compound  space group  case  method  remark  result
MnBe<sub>3</sub>Te<sub>4</sub>  I-42m  -  ML-DD-r2SCANH with spin-orbit coupling  -  predicted band gap 2.51 eV
Cu3Ti4TaO12  P63/mcm  -  ML-HSE06  -  predicted band gap 2.35 eV
As  I41/amd  -  ML-r2SCAN+rVV10  -  energy of formation 0.16 eV per atom
KBaCu<sub>2</sub>As<sub>4</sub>  I4mm  (001) facet  ML-r2SCAN+rVV10  -  work function 1.61 eV
SrCrO<sub>4</sub>  Pnma  -  ML-r2SCAN  -  mean electron mass 5.8 electron masses
NaHg<sub>2</sub>O<sub>2</sub>  P2<sub>1</sub>3  -  ML-r2SCANh  without LO-TO splitting  top optical phonon 567 cm⁻¹
ScTaO<sub>4</sub>  P2/c  antisite tantalum on the scandium sublattice (Ta<sub>Sc</sub>)  ML-r2SCAN with HSE06 band edges  further charges may be stable  transition level above valence band (0/-1) 5.28 eV
Fd-3m C(111) on P4mm PbTiO3(100), fit 2  -  -  ML-r2SCAN+rVV10 with HSE06 band edges  -  valence offset (film less substrate) 0.80 eV
melt-quenched amorphous GeO<sub>2</sub>-Nb<sub>2</sub>O<sub>5</sub>-TiO<sub>2</sub> (molar ratio 65.4:23.5:11.1)  -  -  ML-r2SCAN+rVV10  a learned potential made the glass  density 3.87 g/cm³
Tl<sub>3</sub>H<sub>3</sub>Os<sub>2</sub>O<sub>7</sub>F<sub>12</sub>  C2  -  ML-r2SCAN+rVV10  -  hole mass 14.7 m_e
HfNi<sub>2</sub>N<sub>2</sub>O<sub>3</sub>  I4/mmm  -  ML-r2SCAN+U  -  plasma frequency 2.43 eV
Y<sub>12</sub>SiSe<sub>3</sub>N<sub>2</sub>O<sub>3</sub>  P3m1  -  ML-HSE06  -  predicted band gap 0.00 eV
TiGe26C27  F-43m  (311) surface  ML-r2SCAN  -  ionization potential 5.11 eV
SrCaSn(PO<sub>4</sub>)<sub>2</sub>  P2/m  -  ML-r2SCAN  -  mean electron mass 1.80 electron masses
Ru3SeS5  P212121  -  ML-r2SCAN  without LO-TO splitting  top optical phonon 441 cm⁻¹
Fm-3m Li2S(110) on Fm-3m MgO(100)  -  -  ML-r2SCAN+rVV10  this method failed a lab check  work of separation 0.45 J/m²
Ce2RhN3  Immm  (001) surface  ML-r2SCAN  -  work function 2.68 eV
melt-quenched amorphous HfO<sub>2</sub>-ZrO<sub>2</sub>-Al<sub>2</sub>O<sub>3</sub> (molar ratio 61.7:31.9:6.4)  -  -  ML-r2SCAN+rVV10  a learned potential made the glass  density 7.70 g/cm³
Cs<sub>3</sub>Cr<sub>2</sub>GaMo<sub>2</sub>S<sub>4</sub>O<sub>24</sub>  P-1  -  ML-r2SCAN+U  without LO-TO splitting  top optical phonon 1193 cm⁻¹
KCaAs  P4/nmm  -  ML-r2SCAN  -  electronic permittivity by r2SCAN 5.23
pyrochlore La<sub>2</sub>Ce<sub>2</sub>O<sub>7</sub>  -  (211) facet  ML-r2SCAN  -  ionization potential 4.71 eV
cubic KZnF<sub>3</sub>(100)/rock-salt MgO(100) junction  -  -  ML-r2SCAN+rVV10 with HSE06 band edges  -  valence offset (film less substrate) -1.99 eV
amorphous In60Si21Sn19 oxide  -  -  ML-r2SCAN with HSE06's shift  a learned potential made the glass; this method failed a lab check  predicted Tauc gap 2.67 eV
tetragonal SrTiN<sub>2</sub>(001)/hexagonal CdSe(11-20) junction  -  -  ML-r2SCAN+rVV10 with HSE06 band edges  -  valence offset (film less substrate) 0.62 eV